# ML estimates

When amorphous Y13.1Ta12.4Sr12O62.5 is calculated with ML-r2SCAN+rVV10 (remark: a learned potential made the glass), the mass density ρm is 6.1 g/cc.